Surrogate-model predictions

According to ML-estimated r²SCAN+rVV10, WN (10-10) (P-6m2)/Si (100) (Fd-3m) (remark: this method failed a lab check: work of separation) has an interface separation energy of 1.7 J/m2.

According to ML-estimated r²SCAN+rVV10, TiSi2 (111) (Fddd)/Nb (110) (Im-3m) has an interface separation energy of 3.82 J/m2.

At the ML-estimated r²SCAN+rVV10 level, Ir (100) (Fm-3m)/Nb3Te (110) (Pm-3n) shows an interface separation energy of 6.18 J/m2.

At the ML-estimated r²SCAN+rVV10 level, ZrPtGe (100) (Pnma)/Ir (100) (Fm-3m) shows an interface separation energy of 5.56 J/m2.

According to ML-estimated r²SCAN+rVV10, Ti3O (0001) (P-31c)/CrO2 (101) (P42/mnm) has an interface separation energy of 5.47 J/m2.

At the ML-estimated r²SCAN+rVV10 level, V2C (110) (Pbcn)/Co (100) (Fm-3m) shows an interface separation energy of 4.89 J/m2.

At the ML-estimated r²SCAN+rVV10 level, WP2 (111) (Cmc21)/TaS2 (0001) (P63/mmc) shows an interface separation energy of 1.09 J/m2.

According to ML-estimated r²SCAN+rVV10, Ag (111) (Fm-3m)/TiSi (210) (Pnma) has an interface separation energy of 1.96 J/m2.

According to ML-estimated r²SCAN+rVV10, P63/mmc BaAgSb(0001) on F-43m AlAs(111)A has an interface separation energy of 0.6 J/m2.

According to ML-estimated r²SCAN+rVV10, La (001) on C-ended W2C (110) (ζ-Fe2N type) (remark: this method has passed no lab check, and failed one on pairs that react) has a work of interfacial separation per unit area of 3.21 J/m2.

According to ML-estimated r²SCAN+rVV10, R-3m CaCN2(01-12) on I4/mmm Ba4As2O(101) has an interface separation energy of 0.48 J/m2.

At the ML-estimated r²SCAN+rVV10 level, MoB (001) (I41/amd)/Cr3C2 (001) (Pnma) shows an interface separation energy of 5.08 J/m2.

According to ML-estimated r²SCAN+rVV10, Na (100) (Im-3m)/K2Te (111) (Fm-3m) (remark: this method failed a lab check: work of separation) has an interface separation energy of 0.23 J/m2.

According to ML-estimated r²SCAN+rVV10, Pd (001) on B-ended W2B (001) (CuAl2 type) (remark: this method has passed no lab check, and failed one on pairs that react) has a work of interfacial separation per unit area of 4.44 J/m2.

According to ML-estimated r²SCAN+rVV10, Ce (111) on Li2CO3 (001) (zabuyelite type) (remark: this method failed a lab check: a work of adhesion's change between two substrates) has a work of interfacial separation per unit area of 0.54 J/m2.

According to ML-estimated r²SCAN+rVV10, TaN (10-11) (P-62m)/Hf5Ge3 (10-10) (P63/mcm) has an interface separation energy of 3.76 J/m2.